Calculated results with some random noise added

According to approximate HSE06, the Ga_Zn–Si_Ga center in monoclinic InGaZnO4 in P2/m, monoclinic (an ordered alloy) has a binding energy (positive if they attract) (Fermi level at the conduction band's bottom) of 0.01 eV.
At the approximate r2SCAN level, Ru migration by the interstitial mechanism in LaAlO3 in R-3c (rhombohedral, charge +1, unpaired electrons: 1) shows a migration barrier (in all three dimensions) of 2.29 eV.
According to approximate HSE06, the Pt_Si–Sb_Si center in diamond cubic Si (remark: at or just beyond a band edge in HSE06) has a transition level above valence band (+2/+1) of 0.07 eV.
According to approximate HSE06, the C_O–La_Hf center in monoclinic HfZrO4 in Pc, monoclinic (an ordered alloy) has a transition level above valence band (-1/-3) of 4.29 eV.
At the approximate HSE06 level, the Sn_In–H_i center in zinc-blende InP shows a binding energy (positive if they attract) (between neutral defects) of 0.97 eV.
At the approximate HSE06 level, the Cd_Ga–H_i center in wurtzite GaN shows a binding energy (positive if they attract) (Cd_Ga(-1) + H_i(+1) → Cd_Ga–H_i(0)) of 0.85 eV.
At the approximate HSE06 level, Hf on In's site next to a vacancy of O in bixbyite In2O3 in Ia-3 shows a binding energy (positive if they attract) (Fermi level at the host's own trapped hole's level) of -0.99 eV.
At the approximate HSE06 level, the O_i–O_i center in ferroelectric orthorhombic HfO2 shows a transition level above valence band (+2/0) of 0.79 eV.
According to approximate r2SCAN, Pt migration by the interstitial mechanism in Al2O3 in C2/m (θ-phase, charge 0) has a migration barrier (along [0 1 0]) of 1.03 eV.
At the approximate HSE06 level, S on N's site next to Si on Al's site in wurtzite AlN in P63mc shows a binding energy (positive if they attract) (S_N(0) + Si_Al(+1) → S_N–Si_Al(+1)) of 0.32 eV.
According to approximate HSE06, the Zn_Ga–V_As center in CuAu-I ordered InGaAs2 (an ordered alloy) has a binding energy (positive if they attract) (Fermi level at the conduction band's bottom) of 0.44 eV.
According to approximate r2SCAN, diffusion of the Sn_Ti-V_Ti complex in rock-salt TiN has a migration barrier (in all three dimensions) of 4.15 eV.